A fitted model's guesses (not simulated directly):

| Compound | Symmetry | System | Theory | Remark | Result |
|---|---|---|---|---|---|
| LaScxIn1−xO3 (x = 0.75)/LaGaxIn1−xO3 (x = 0.5) heterojunction on LaGa0.25Sc0.75O3(001) | - | - | an ML model of a dielectric-dependent hybrid + SOC | this method failed a lab check | electron barrier from the first layer into the second -1.16 eV |
| BiTa7O19 | P-6c2 | point defect W_Ta | ML-DFT-HSE06 | further charges may be stable | transition level above valence band (+1/0) 3.33 eV |
| Mg3Te7P2 | Cmmm | - | ML-DFT-r2SCAN | - | estimated band gap 0.06 eV |
| K4NaAuP2(0001) | P63/mmc | - | ML-DFT-r2SCAN | - | surface energy 0.24 J/m2 |
| CdAlSbS | R3m | point defect Cd_S | ML-r2SCAN+rVV10 with HSE06 band edges | further charges may be stable | transition level above valence band (+1/0) 0.50 eV |
| Cd(0001) bonded to Sc2O3(110) | - | - | ML-r2SCAN+rVV10 | this method failed a lab check | work of separation 0.69 J/m² |
| ScAl16N17 | Cmc21 | N on Sc's site | ML-r2SCAN with HSE06 band edges | further charges may be stable | transition level above valence band (0/-1) 2.75 eV |
| CaCr4CdS8 | R3m | point defect As_Cr | ML-r2SCAN+rVV10 with HSE06 band edges | further charges may be stable | transition level above valence band (0/-1) 1.84 eV |
| gallium niobate (GaNbO4) | Pmmn | - | ML-r2SCAN+U, with HSE06's ε∞ | - | static dielectric constant 27.2 |
| PbCr4S7(001) | P21/c | - | an ML model of the study of adsorption in HSE06+D4 (starting from r2SCAN's structures) | - | adsorption energy of H by HSE06+D4 -0.13 eV |
| tantalum containing dissolved tungsten at 850 kelvin | - | - | ML-DFT-r2SCAN | - | free energy of segregation to grain boundaries -0.12 eV |
| cobalt containing dissolved barium at 500 kelvin | - | - | ML-DFT-r2SCAN | - | free energy of segregation to grain boundaries -2.22 eV |
| K2AgAs(102) | Cmme | - | ML-r2SCAN+rVV10 | - | ionization potential 2.57 eV |
| VCo2Pt(0001) | R-3m | - | ML-DFT-r2SCAN | - | surface energy 1.94 J/m2 |
| SiB5C(21-1) | C2/m | - | ML-DFT-r2SCAN | - | ionization potential 5.19 eV |
| Y2GeSe(10-17) | R-3m | - | ML-r2SCAN+rVV10 | - | surface energy 1.11 J/m2 |
| Sb(BF4)F4 | Cmcm | point defect V_B^{0}, B-rich | ML-r2SCAN+rVV10 | - | formation energy 12.93 eV |
| ZrVS3 | P6322 | - | ML-r2SCAN+rVV10 | - | formation energy -1.59 eV/atom |
| GaSb/In0.25Al0.75As0.5625Sb0.4375 heterojunction on GaAs(110) | - | - | ML-HSE06 + SOC | this method failed a lab check | electron barrier from the first layer into the second -0.03 eV |
| CoIr5Pt6 | Cmmm | - | ML-DFT-r2SCAN | - | formation energy 0.01 eV/atom |
| Pb2ZrTiO6(100) [perovskite (110)] deposited on WSi2(101) | - | - | ML-r2SCAN+rVV10 | this method failed a lab check | work of separation 1.96 J/m² |
| Y4Zn3Ag(100) | P4/mmm | - | ML-DFT-r2SCAN | - | surface energy 1.33 J/m2 |
| SrPa2Se6 | P-31m | - | ML-r2SCAN+rVV10 | without LO-TO splitting | highest zone-center phonon 214 cm-1 |
| Sc2WO6 | P321 | point defect H_i | an ML model of the study of a defect (r2SCAN, against HSE06's band edges) | further charges may be stable | defect's formation energy in mid-gap, under the growth that favours it -0.28 eV |